orthorhombic ZnTa2O6, N substitutional on O by ML-HSE06 (remark: further charges may be stable) => ε(+/0) − Ev 1.38 eV
Mn2Pd9Te in P4/mmm by ML-r2SCAN => plasma energy ħω_p 3.46 eV
amorphous Hf0.7Ti0.3O2 on monolayer MoS2 by ML-r2SCAN with hybrid band edges (remark: a learned potential made the glass; this method failed a lab check) => electron tunneling barrier 1.52 eV
MnTe6Br3 in R-3c, rhombohedral by ML-r2SCAN+rVV10 => r2SCAN-BTE orientationally averaged lattice thermal conductivity at 300 K in the isotopically pure limit 0.84 W/(m·K)